Estimates for ideal, clean interfaces

ML-predicted r²SCAN+rVV10 gives orthorhombic Pd2B(010) deposited on hexagonal Sc5Si3(10-10) an ideal work of separation (W_sep) of 3.71 J m-2.

ML-predicted r²SCAN+rVV10 predicts that cubic YZn(111) deposited on tetragonal TiAl(101) has an ideal work of separation (W_sep) of 2.81 J m-2.

ML-predicted r²SCAN+rVV10 gives Pm-3m ErMg(110) on Pnma SrCaSn(100) (remark: this method failed a lab check: work of separation) an ideal work of separation (W_sep) of 1.12 J m-2.

ML-predicted r²SCAN+rVV10 predicts that antifluorite Ir2P(111) deposited on tetragonal CuGaSe2(110) (remark: this method failed a lab check: work of separation) has an ideal work of separation (W_sep) of 1.65 J m-2.

ML-predicted r²SCAN+rVV10 gives rhombohedral As(0001) deposited on monoclinic NbSb2(10-1) an ideal work of separation (W_sep) of 0.47 J m-2.

ML-predicted r²SCAN+rVV10 predicts that orthorhombic Bi2O2S(110) deposited on rhombohedral RbLaS2(0001) has an ideal work of separation (W_sep) of 0.27 J m-2.

ML-predicted r²SCAN+rVV10 gives I41/amd YSi2(001) on Fd-3m CoAl2O4(100) (remark: this method failed a lab check: work of separation) an ideal work of separation (W_sep) of 1.96 J m-2.

ML-predicted r²SCAN+rVV10 predicts that TaB(111) with a Ca(111) overlayer (remark: this method has passed no lab check, and failed one on pairs that react) has a separation work of 2.41 J m-2.

ML-predicted r²SCAN+rVV10 gives trigonal Ta2C(01-11) deposited on hexagonal La10Si8O3(10-10) an ideal work of separation (W_sep) of 2.47 J m-2.

ML-predicted r²SCAN+rVV10 predicts that L12 HfIr3(100) deposited on trigonal La2O2S(01-11) (remark: this method failed a lab check: work of separation) has an ideal work of separation (W_sep) of 1.92 J m-2.

ML-predicted r²SCAN+rVV10 predicts that Cmcm HfTe5(010) on Fm-3m Rh(111) has an ideal work of separation (W_sep) of 1.33 J m-2.

ML-predicted r²SCAN+rVV10 predicts that cubic Co2MnGa(110) deposited on cubic KZnF3(110) (remark: this method failed a lab check: work of separation) has an ideal work of separation (W_sep) of 0.96 J m-2.

ML-predicted r²SCAN+rVV10 predicts that tetragonal CuMnAs(001) deposited on FeB-type ZrGe(110) has an ideal work of separation (W_sep) of 2.77 J m-2.

ML-predicted r²SCAN+rVV10 predicts that Cmcm YSi(010) on I-4 Ni3P(110) has an ideal work of separation (W_sep) of 2.8 J m-2.

ML-predicted r²SCAN+rVV10 gives tetragonal Hf2Si(101) deposited on tetragonal TiSb2(101) an ideal work of separation (W_sep) of 2.87 J m-2.

ML-predicted r²SCAN+rVV10 predicts that P6/mmm FeSn(10-10) on Im-3m Mo(110) has an ideal work of separation (W_sep) of 3.12 J m-2.

ML-predicted r²SCAN+rVV10 predicts that trigonal Ti6O(10-10) deposited on orthorhombic W2C(010) has an ideal work of separation (W_sep) of 6.85 J m-2.

ML-predicted r²SCAN+rVV10 gives tetragonal Mo3B2(100) deposited on cubic ScPt(110) an ideal work of separation (W_sep) of 3.55 J m-2.

ML-predicted r²SCAN+rVV10 predicts that orthorhombic Ni3B(010) deposited on orthorhombic CaBr2(010) (remark: this method failed a lab check: work of separation) has an ideal work of separation (W_sep) of 1.07 J m-2.

ML-predicted r²SCAN+rVV10 predicts that Pnma LaYO3(001) on Pm-3m RbCaF3(110) has an ideal work of separation (W_sep) of 1.72 J m-2.

ML-predicted r²SCAN+rVV10 predicts that tetragonal Pd4Se(100) deposited on rhombohedral ZnTiO3(0001) (remark: this method failed a lab check: work of separation) has an ideal work of separation (W_sep) of 1.42 J m-2.

ML-predicted r²SCAN+rVV10 gives cubic NaCl(100) deposited on tetragonal Ba2HfS4(001) an ideal work of separation (W_sep) of 0.34 J m-2.

ML-predicted r²SCAN+rVV10 predicts that hexagonal TiB2(0001) deposited on cubic SrF2(111) (remark: this method failed a lab check: work of separation) has an ideal work of separation (W_sep) of 0.89 J m-2.

ML-predicted r²SCAN+rVV10 predicts that cubic ErSb(100) deposited on rhombohedral CrCl3(0001) (remark: this method failed a lab check: work of separation) has an ideal work of separation (W_sep) of 0.47 J m-2.

ML-predicted r²SCAN+rVV10 predicts that B27-TiB(101) deposited on trigonal SrMg2As2(0001) (remark: this method failed a lab check: work of separation) has an ideal work of separation (W_sep) of 2.05 J m-2.

ML-predicted r²SCAN+rVV10 gives Pm-3m FeRh(100) on Cmc21 WP2(111) an ideal work of separation (W_sep) of 4.09 J m-2.

ML-predicted r²SCAN+rVV10 gives L12 NbRh3(111) deposited on cubic Ir(100) an ideal work of separation (W_sep) of 5.58 J m-2.

ML-predicted r²SCAN+rVV10 gives fcc Cu(111) deposited on hexagonal PbI2(0001) [4H polytype] (remark: this method failed a lab check: work of separation) an ideal work of separation (W_sep) of 0.43 J m-2.

ML-predicted r²SCAN+rVV10 gives fcc Rh(110) deposited on rhombohedral SbI3(01-12) (remark: this method failed a lab check: work of separation) an ideal work of separation (W_sep) of 2.05 J m-2.

ML-predicted r²SCAN+rVV10 predicts that rhombohedral FeBO3(10-14) deposited on tetragonal Ba2HfS4(001) has an ideal work of separation (W_sep) of 0.6 J m-2.

ML-predicted r²SCAN+rVV10 predicts that rhombohedral Bi(01-12) deposited on cubic LaMg(110) has an ideal work of separation (W_sep) of 1.74 J m-2.

ML-predicted r²SCAN+rVV10 predicts that NbB(010) with a CuZn(110) overlayer (remark: this method has passed no lab check, and failed one on pairs that react) has a separation work of 3.43 J m-2.